Estimated by a model fitted to DFT

[surrogate r²SCAN+rVV10] P4/mmm CuAu(110) on top of I4/mcm SrS₂(112) (remark: this method failed a lab check: work of separation): work of separation W_sep = 1.16 J/m²
[surrogate r²SCAN+rVV10] R-3m Ba2PCl(0001) on F-43m GaAs(111)A: work of separation W_sep = 0.61 J/m²
[surrogate r²SCAN+rVV10] RuAl(110) coating on N-terminated ε-Fe2N-type Ta₂N(1̄21̄1) (remark: this method has passed no lab check, and failed one on pairs that react): work of separation W_sep = 3.98 J/m²
[surrogate r²SCAN+rVV10] P-31m Li2ZrF6(10-10) on Pm-3m CsPbF3(100): work of separation W_sep = 0.71 J/m²
[surrogate r²SCAN+rVV10] R3̄m RbNdSe₂(101̄4) on top of Pnma GeS(100): work of separation W_sep = 0.43 J/m²
[surrogate r²SCAN+rVV10] P6₃/mmc Ti₂InN(0001) on top of Pbcn Mo₂C(101): work of separation W_sep = 4.86 J/m²
[surrogate r²SCAN+rVV10] Fm3̄m Au(100) on top of R3̄m RbDyO₂(0001) (remark: this method failed a lab check: work of separation): work of separation W_sep = 0.52 J/m²
[surrogate r²SCAN+rVV10] P4/nmm InBi(102) on top of P6₃/mmc MoS₂(0001) (remark: this method failed a lab check: work of separation): work of separation W_sep = 0.27 J/m²
[surrogate r²SCAN+rVV10] Fm3̄m ScAs(100) on top of R32 Ni₃S₂(011̄2): work of separation W_sep = 2.11 J/m²
[surrogate r²SCAN+rVV10] P4/mbm Mo3B2(201) on Ibam SiSe2(010) (remark: this method failed a lab check: work of separation): work of separation W_sep = 1.48 J/m²
[surrogate r²SCAN+rVV10] P3̄m1 Tm₂O₂S(0001) on top of P6₃mc ZnS(0001)B: work of separation W_sep = 0.57 J/m²
[surrogate r²SCAN+rVV10] Fddd TiSi₂(111) on top of I4₁/a ZrGeO₄(103) (remark: this method failed a lab check: work of separation): work of separation W_sep = 1.99 J/m²
[surrogate r²SCAN+rVV10] R3̄c Fe₂O₃(0001) on top of P3̄m1 CaMg₂As₂(0001): work of separation W_sep = 1.88 J/m²
[surrogate r²SCAN+rVV10] I4/mcm W₂B(211) on top of Fm3̄m ScSb(100): work of separation W_sep = 2.64 J/m²
[surrogate r²SCAN+rVV10] Pnma NiGe(001) on Pm-3m Sr3SnO(100): work of separation W_sep = 1.83 J/m²
[surrogate r²SCAN+rVV10] P4mm BaTiO₃(100) on top of P3̄m1 CaZn₂P₂(101̄1): work of separation W_sep = 1.19 J/m²